Formula; Method; Remark; Electron barrier from the first layer into the second [eV]
Ga0.6875In0.3125Sb–ZnTe heterointerface (substrate: InAs(001)); ML-HSE06 with spin–orbit coupling; this method failed a lab check; 0.73
AlP0.5As0.5–Al0.625Ga0.375As0.6875Sb0.3125 heterointerface (substrate: GaP(001)); ML-HSE06 with spin–orbit coupling; this method failed a lab check; 0.12
Cd0.75Mg0.25Te/Hg0.1875Mg0.8125Te on Zn0.375Cd0.625Te(001); ML-HSE06 with spin–orbit coupling; this method failed a lab check; 0.18
Al0.625Ga0.375As0.375Sb0.625–Al0.4375In0.5625P heterointerface (substrate: In0.0625Al0.75Ga0.1875As(110)); ML-HSE06 with spin–orbit coupling; this method failed a lab check; 0.13
In0.625Ga0.375As0.75Sb0.25–In0.9375Al0.0625As0.5P0.5 heterointerface (substrate: In0.875Al0.125As(001)); ML-HSE06 with spin–orbit coupling; this method failed a lab check; 0.18
In0.125Al0.1875Ga0.6875Sb–In0.5625Al0.4375As0.75Sb0.25 heterointerface (substrate: AlSb(001)); ML-HSE06 with spin–orbit coupling; this method failed a lab check; -0.40
In0.4375Al0.4375Ga0.125As0.25P0.75–In0.3125Al0.6875As0.5Sb0.5 heterointerface (substrate: In0.25Ga0.75As(001)); ML-HSE06 with spin–orbit coupling; this method failed a lab check; 0.09
CdSe–MgTe0.4375S0.5625 heterointerface (substrate: InP(110)); ML-HSE06 with spin–orbit coupling; this method failed a lab check; 1.43
Cd0.5Mg0.5S0.9375Te0.0625–GaAs heterointerface (substrate: AlP(001)); ML-HSE06 with spin–orbit coupling; this method failed a lab check; 0.33
In0.25Ga0.75As0.25Sb0.75–In0.125Al0.875As0.4375Sb0.5625 heterointerface (substrate: In0.625Al0.375As(001)); ML-HSE06 with spin–orbit coupling; this method failed a lab check; 0.46
Ge–GaAs0.3125P0.4375Sb0.25 heterointerface (substrate: Si0.875Ge0.125(110)); ML-HSE06 with spin–orbit coupling; this method failed a lab check; 0.12
Zn0.125Cd0.875Se/Cd0.5Mg0.5S0.3125Se0.3125Te0.375 on InP(001); ML-HSE06 with spin–orbit coupling; this method failed a lab check; 0.67
Al0.875Ga0.125As0.875P0.125–GaP0.1875As0.8125 heterointerface (substrate: GaAs(001)); ML-HSE06 with spin–orbit coupling; this method failed a lab check; 0.00
CdTe0.125Se0.875–Ga0.625Al0.375Sb heterointerface (substrate: Ge(001)); ML-HSE06 with spin–orbit coupling; this method failed a lab check; 0.73
Ge0.25Si0.75–Ge0.34375Si0.65625 heterointerface (substrate: Si(001)); ML-HSE06 with spin–orbit coupling; this method failed a lab check; 0.03
CdTe0.25S0.75–Al0.4375In0.5625P heterointerface (substrate: Zn0.25Cd0.75Se(001)); ML-HSE06 with spin–orbit coupling; this method failed a lab check; 0.64
In0.1875Ga0.8125N/Al0.5625Ga0.4375N on ZnO(10−10); ML-HSE06 with spin–orbit coupling; this method failed a lab check; 0.99
Al0.25Ga0.75As0.3125P0.6875–GaAs heterointerface (substrate: In0.25Ga0.75P(001)); ML-HSE06 with spin–orbit coupling; this method failed a lab check; -0.07
AlSb0.5As0.5–In0.0625Al0.3125Ga0.625As0.125Sb0.875 heterointerface (substrate: GaSb(001)); ML-HSE06 with spin–orbit coupling; this method failed a lab check; 0.02
GaSb0.625As0.375–GaP0.5625As0.4375 heterointerface (substrate: GaSb(001)); ML-HSE06 with spin–orbit coupling; this method failed a lab check; -0.11
Ga0.5625In0.4375Sb–In0.75Al0.25As0.9375Sb0.0625 heterointerface (substrate: In0.3125Ga0.6875Sb(110)); ML-HSE06 with spin–orbit coupling; this method failed a lab check; -0.67
Ge–AlP heterointerface (substrate: AlAs0.5P0.5(001)); ML-HSE06 with spin–orbit coupling; this method failed a lab check; -0.49
In0.125Al0.875As0.6875P0.3125–GaSb0.1875P0.8125 heterointerface (substrate: GaP(001)); ML-HSE06 with spin–orbit coupling; this method failed a lab check; 0.39
Cd0.375Mg0.625S0.0625Te0.9375–Mg0.6875Hg0.3125Te heterointerface (substrate: CdTe(001)); ML-HSE06 with spin–orbit coupling; this method failed a lab check; -0.38